These calculated values have been blurred a little, so none is exact

formula; symmetry; case; theory; remark; result
β-Ga2O3; -; Ca-on-Ga substitution with Sn at a site normally held by Ga as its nearest neighbour; approximate HSE06; -; binding energy with pair and constituents neutral 3.67 eV
diamond cubic Si; Fd-3m; N at a site normally held by Si as a nearest neighbour of Al substituting for Si; approximate HSE06; -; defect-pair binding energy for Al_Si(-1) + N_Si(0) → Al_Si–N_Si(-1) 1.28 eV
4H-SiC; P63mc; vanadium (V, which isn't a vacancy) on Si's site next to interstitial F; approximate HSE06 hybrid DFT; -; association energy (positive = bound) for (vanadium_Si–F_i)^{0} from vanadium_Si^{+1} + F_i^{-1} 0.79 eV
wurtzite AlN; -; Hf_Al-V_Al pair; approximate HSE06; v_Al can rearrange into a lower defect; charge-conserving binding energy for Hf_Al(+1) + v_Al(-2) → Hf_Al–v_Al(-1) 1.16 eV
monoclinic ZrO2; P21/c; extra, interstitial fluorine atom paired with a hydrogen interstitial; approximate HSE06; "F_i–H_i can rearrange into a lower defect; F_i can rearrange into a lower defect"; complex binding energy, F_i(-1) + H_i(+1) → F_i–H_i(0) 0.84 eV
germanium; -; one F atom in an interstitial position directly beside substitutional N on the Ge site; approximate HSE06; -; energy lowering upon pairing, N_Ge(+1) + F_i(-1) → N_Ge–F_i(0) 1.44 eV
α-quartz SiO2; -; Mg at a Si site paired with Mg substituting for Si; approximate HSE06; "Mg_Si–Mg_Si can rearrange into a lower defect; the host may rearrange around Mg_Si(0)"; association energy for Mg_Si(-1) + Mg_Si(0) → Mg_Si–Mg_Si(-1) 3.33 eV
hexagonal La2O3; P-3m1; Al_La substitutional defect next to the Hf_La substitutional defect; approximate HSE06; -; binding energy (positive if they attract) (Fermi level at mid-gap) 0.59 eV
Hf0.5Zr0.5O2 in hafnia's polar orthorhombic form, with Hf and Zr in alternate (001) planes; -; Y_Zr-V_O complex; approximate HSE06; -; pair binding energy at total charge -1 -0.04 eV
hexagonal GaN; -; Mg replacing a Ga atom beside Fe on the Ga site; approximate HSE06; -; binding energy with pair and constituents neutral 0.58 eV
crystalline InGaZnO4, with Ga and Zn ordered in rows; -; vacancy left by a missing Zn atom directly beside the N_O substitutional defect; approximate HSE06; "N_O–v_Zn(+2) can rearrange into a lower defect; the host may rearrange around N_O–v_Zn(+2); N_O–v_Zn can rearrange into a lower defect; N_O(+4) may not be converged"; binding energy (positive if they attract) (N_O(+4) + v_Zn(-2) → N_O–v_Zn(+2)) 3.87 eV
fluorite CaF2; -; Na on Ca's site next to O on F's site; approximate HSE06; -; association energy for Na_Ca(-1) + O_F(-1) → Na_Ca–O_F(-2) -1.3 eV
HfSiO4; I41/amd; nearest-neighbour configuration of a single Y atom replacing Hf and the P_Si substitutional defect; approximate HSE06; -; complex binding energy for total charge -2 -0.22 eV
zinc-blende ZnSe; F-43m; vacancy left by a missing Zn atom adjacent to a single N atom replacing Se; approximate HSE06; N_Se–v_Zn can rearrange into a lower defect; binding energy for E_F pinned at the conduction band's bottom -1.12 eV
θ-Al2O3; -; Hf in place of one Al atom next to a N atom occupying an O site; approximate HSE06; -; binding energy of the complex formed via Hf_Al(-1) + N_O(-1) → Hf_Al–N_O(-2) -0.02 eV
rutile TiO2; -; Ga on Ti's site next to Mg on Ti's site; approximate HSE06; "sensitive to the host's soft mode; Ga_Ti–Mg_Ti(0) may not be converged"; binding energy of the 0 complex -0.32 eV
monoclinic HfO2; -; S at an O site paired with Ta on the Hf site; approximate HSE06; "some electrons of S_O–Ta_Hf(-2) may be the host's own; a level of S_O–Ta_Hf may be missing"; association energy for S_O(-1) + Ta_Hf(-1) → S_O–Ta_Hf(-2) 0.97 eV
zinc-blende GaP; -; Cd on Ga's site next to Zn on Ga's site; approximate HSE06; -; energy released by the reaction Cd_Ga(-1) + Zn_Ga(-1) → Cd_Ga–Zn_Ga(-2) -0.1 eV